Estimates for ideal, clean interfaces

According to ML-estimated r2SCAN+rVV10, Zr2InN(0001) with an Ag(111) overlayer has a work of separation per unit area of 3 J/m^2.
At the ML-estimated r2SCAN+rVV10 level, IrGe(001) with a RuAl(110) overlayer shows a work of separation per unit area of 3.3 J/m^2.
At the ML-estimated r2SCAN+rVV10 level, RbSmO2(10-14) with a NbB2(10-11) overlayer (remark: this method failed a lab check: work of separation) shows a work of separation per unit area of 0.9 J/m^2.
At the ML-estimated r2SCAN+rVV10 level, Ga3PO7(11-20) with an YPtSb(110) overlayer shows a work of separation per unit area of 2.3 J/m^2.
At the ML-estimated r2SCAN+rVV10 level, HfPdSn(100) with a Li(110) overlayer (remark: this method failed a lab check: work of separation) shows a work of separation per unit area of 1.8 J/m^2.
According to ML-estimated r2SCAN+rVV10, Nb3Te(111) with an Er(0001) overlayer has a work of separation per unit area of 3 J/m^2.
According to ML-estimated r2SCAN+rVV10, MgBe2N2(10-11) with a HfN(100) overlayer (remark: this method failed a lab check: work of separation) has a work of separation per unit area of 0.8 J/m^2.
At the ML-estimated r2SCAN+rVV10 level, Tl(10-11) with a Nb4N5(100) overlayer shows a work of separation per unit area of 1.1 J/m^2.